Machine-learning estimates, not calculations

Task: estimate the ML-estimated HSE06 result for a nearest-neighbor pair of a Si atom occupying a N site and a Cd_Ga substitution in wurtzite GaN (remark: shallow levels aren't counted).
Answer: +4/+2 level, VBM-referenced 1.08 eV